Estimates from a network trained on simulations:

| compound | functional | remark | result |
|---|---|---|---|
| β-Ga0.5Al1.5O3/β-Al0.75In0.5Ga0.75O3 grown on β-Al1.25Ga0.75O3(−201) | an ML model of a dielectric-dependent hybrid + SOC | this method failed a lab check | barrier height for holes going from β-Al1.5Ga0.5O3 to β-Al0.75In0.5Ga0.75O3 -0.76 eV |
| film of Al(001) on Li2O(111) (antifluorite structure) | ML-r2SCAN+rVV10 | this method failed a lab check | ideal work of separation 0.42 J m⁻² |